Formula	Space group	Theory	m<sub>h</sub>* [m0]
GeMn<sub>2</sub>O<sub>8</sub>W	C2/m	ML-r2SCAN+U	2.3